| crystal | symmetry | system | method | surface energy [J/m²] |
|---|---|---|---|---|
| TeZr$_{3}$(121) surface | Imma, #74 | - | ML-r2SCAN | 1.25 |
| CaAgCuCl4 | Cm | (010) surface | ML-r²SCAN+rVV10 | 0.33 |
| BaPt3Ga2 | P6/mmm | (30-31) surface | ML-r2SCAN | 1.10 |
| Al$_{3}$Zn$_{2}$(11-20) surface | R-3m, #166 | - | ML-r2SCAN | 0.85 |
| CNb$_{3}$(10-11) surface | P6$_{3}$22, #182 | - | ML-r2SCAN | 2.64 |
| Ag$_{5}$BiCs$_{12}$O$_{24}$SnV$_{5}$(021) surface | P1, #1 | - | ML-r²SCAN+rVV10 | 0.38 |
| Ga4GeSb2Se | I-42m | (103) surface | ML-r²SCAN+rVV10 | 0.74 |
| GeNaO$_{4}$Rh(100) surface | Imma, #74 | - | ML-r2SCAN | 1.28 |